ML estimates for materials that may not exist (not calculations).

CdK₂O₁₂V₄ (I4̄)
functional: ML-DFT (r2SCAN)
hole mass (in the ab plane): 10.2 m_e